The following values are all machine-learning estimates of the named functional's results, rather than calculations or measurements. Some random noise has been added.

We report the ML-estimated HSE06 pair binding energy (energy cost of separating the pair) for neutral pair from neutral constituents for the W interstitial neighboring the W interstitial in gallium antimonide (GaSb) as about 1.92 eV.
In this work, the binding energy (positive if they attract) (between neutral defects) for Sc on Ga's site next to interstitial Cr in wurtzite GaN (P63mc) at the ML-estimated HSE06 level is 1.18 eV.
Density functional theory with ML-estimated HSE06 puts the binding energy Eb (> 0 is attractive) for neutral pair from neutral constituents for the Sb_N–Sb_N complex in h-BN (P63/mmc, #194) at about 1.0 eV.
Within the ML-estimated HSE06 approximation, the binding energy (positive if they attract) (between neutral defects) for Na on Ga's site next to Zn on Ga's site in zinc-blende GaP (F-43m) takes the value 0.46 eV.
The ML-estimated HSE06 prediction for the binding energy of the complex (neutral defects, energy released on pairing) of W-site Sr complexed with H in an interstitial position (Sr_W–H_i) in tungstenite (WS2) (P63/mmc) is 1.75 eV.
Turning to a Cl dopant on a N site complexed with a Cr dopant on a Ga site in gallium(III) nitride, the ML-estimated HSE06 binding energy (positive if they attract) (between neutral defects) amounts to about 1.22 eV.
What does ML-estimated HSE06 give for the association energy (positive = bound) for neutral pair from neutral constituents of the (Ti_{C} + Co_{i}) complex in cubic diamond (C)? 3.24 eV.
Applied to a substitutional silicon impurity at the tellurium site next to an interstitial iron atom in CdTe (cadmium telluride), ML-estimated HSE06 gives the complex binding energy for neutral pair from neutral constituents (positive = bound) as 2.7 eV.
For a complex of an As dopant on an O site and a vanadium dopant on a Ga site in beta-Ga2O3, we find the ML-estimated HSE06 E_bind (neutral defects, positive = bound) to be 1.4 eV.
Checked the ML-estimated HSE06 association energy (neutral defects, positive = bound) for Bi on O's site next to C on Hf's site in HfSiO4 (I41/amd) and got 5.8 eV.
